Machine-learning estimates, not calculations

* P63/mmc C(0001) on Fddd TiSi2(001): ML-r2SCAN+rVV10 work of separation (WoS) 0.4 J m-2
* CoSi(110)/NdMg2(110) stack: ML-r2SCAN+rVV10 work of separation (WoS) 2.9 J m-2
* Sc2O2S(0001)/4H SiC(0001)A stack: ML-r2SCAN+rVV10 work of separation (WoS) 3.9 J m-2
* Fm-3m Co2MnSi(110) on Im-3m W(110): ML-r2SCAN+rVV10 work of separation (WoS) 5.2 J m-2
* PtCoO2(0001)/cubic CuI(110) stack: ML-r2SCAN+rVV10 (remark: this method failed a lab check: work of separation) work of separation (WoS) 2.2 J m-2
* Sr(10-11)/Al(110) stack: ML-r2SCAN+rVV10 work of separation (WoS) 1.7 J m-2
* MoGe2(100)/TiSi2(010) [Cmcm] stack: ML-r2SCAN+rVV10 work of separation (WoS) 3.2 J m-2
* Ti3Al(10-10)/YbPd(110) stack: ML-r2SCAN+rVV10 work of separation (WoS) 3 J m-2